# Machine-learning estimates (not simulated directly)

Formula, Space group, System, Theory, Remark, Result
Bi2 Br1 Eu1 O4, P212121, -, ML-r2SCAN and HSE06, -, electronic permittivity 4.91
Li2Ga2HfS6, Cc, -, ML-r2SCAN meta-GGA, without LO-TO splitting, top optical phonon 413 cm⁻¹
Ba1 I3 Si1, P4mm, -, ML-r2SCAN meta-GGA, -, shear modulus 8.0 GPa
BiY/ZrO2 stack, -, -, ML-r2SCAN meta-GGA, a learned potential made the glass, unrelaxed work of separation 2.07 J/m²
Al76Zr12Ni12 glass, -, -, ML-r2SCAN meta-GGA, a learned potential made the glass, formation energy -0.21 eV/atom
Tb2Mg3Si4PbO15, P21/c, -, ML-r2SCAN meta-GGA, -, hole mass 7.5 m_e
trigonal SiO2(10-10) with a LiTa3O8(110) overlayer, -, -, ML-r2SCAN+rVV10 with HSE06 band edges, -, valence offset (film less substrate) 0.35 eV
amorphous 28.2Nb2O5–46.2ZrO2–25.6TiO2 (mol%), -, -, ML-r2SCAN+rVV10, a learned potential made the glass, density 4.78 g/cm³
C14H13N3OS, P-1, -, ML-r2SCAN meta-GGA, -, electronic permittivity by r2SCAN 3.14
Ag1 O1 Rb1, I4/mmm, "Ag vacancy, under the most favorable growth conditions for the defect", ML-r2SCAN+rVV10 with HSE06 band edges, further charges may be stable, formation energy with Fermi level in mid gap 1.27 eV
As3 Sn2 W3 (10-1), P-1, -, ML-r2SCAN meta-GGA, -, surface energy 0.73 J/m²
AlP0.5Sb0.5–In0.1875Ga0.8125As0.375Sb0.625 heterointerface grown on GaSb(001), -, -, ML-HSE06 with spin–orbit coupling, this method failed a lab check, electron barrier from the first layer into the second -0.28 eV
amorphous Sr0.49Zr0.24Y0.2Hf0.07O1.079N0.221, -, -, ML-r2SCAN+rVV10, a learned potential made the glass, density 5.11 g/cm³
single-layer GeS supported on V(110), -, -, ML-r2SCAN+rVV10, -, unrelaxed work of separation 5.25 J/m²
In1 Li5 O4 (010), Pmmn, -, ML-r2SCAN meta-GGA, -, surface energy 0.75 J/m²
Fe6 La6 Tm1 (0001), P6/mmm, -, ML-RPBE, -, adsorption energy of H by RPBE -0.62 eV